Machine-learning estimates for real and hypothetical materials:

| formula | symmetry | theory | m<sub>h</sub> [m_e] |
|---|---|---|---|
| Mg5Ge3O11 | Fmm2 | ML-DFT (r2SCAN) | 4.3 |